A fitted model's guesses for real and hypothetical materials.

ML-HSE06+D3 run on K2CaGeTe2Se2 (Fmm2) finished: predicted E_gap = 1.59 eV
ML-HSE06 run on monoclinic C14F13LaRh (Pc) finished: predicted E_gap = 2.02 eV
ML-HSE06 run on trigonal TlAgCeBr6 (P-31c) finished: predicted E_gap = 1.42 eV
ML-HSE06 run on monoclinic RbLaBiCl7 (C2/c) finished: predicted E_gap = 5.07 eV
ML-HSE06 run on monoclinic Hf3Ti2VN6 (Cm) finished: predicted E_gap = 0.00 eV
ML-HSE06 run on monoclinic O2Y2USe6 (C2/m) finished: predicted E_gap = 1.39 eV
ML-HSE06 run on tetragonal NaB5O2N4 (P-4m2) finished: predicted E_gap = 5.79 eV
ML-HSE06 run on Ba5Ca5V3Te3O28 (P4/nmm) finished: predicted E_gap = 2.07 eV
ML-DD-RSH-CAM with spin-orbit coupling run on monoclinic Cd3Pt(OH)6F2 (C2/m) finished: predicted E_gap = 5.40 eV
an ML model of an optimally tuned hybrid with spin-orbit coupling run on cubic SrMg3Se4 (Pm-3m) finished: predicted E_gap = 2.62 eV
ML-HSE06 run on trigonal As2GeSeS2 (P-31m) finished: predicted E_gap = 0.75 eV
ML-HSE06 run on monoclinic CaCuCr2O8 (C2/m) finished: predicted E_gap = 2.98 eV